Calculated results with some random noise added

Compound	Space group	Case	Functional	Remark	Result
monoclinic HfO2	P21/c	defect pair of a substitutional calcium impurity at the hafnium site and a substitutional barium impurity at the hafnium site	approximate HSE06	the host may rearrange around Ba_Hf–Ca_Hf(-2)	charge-state transition level (2-/4-) referenced to the VBM 2.25 eV
w-AlN	-	defect pair of a substitutional oxygen impurity at the nitrogen site and a substitutional carbon impurity at the nitrogen site	approximate HSE06	-	charge-state transition level (+/0) under the CBM 5.24 eV
4H-SiC	P63mc	Al on Si's site next to B on C's site	approximate HSE06	-	charge-state transition level (0/-) referenced to the VBM 1.16 eV
HfZrO4	Pc	vacancy of Hf next to a vacancy of O, an ordered alloy	approximate HSE06	v_Hf–v_O(-4) may not be converged; v_Hf can rearrange into a lower defect	pair binding energy for Vac(Hf)′′′′ + Vac(O)^{×} -> (Vac(Hf)-Vac(O))′′′′ (energy released on pairing) 0.2 eV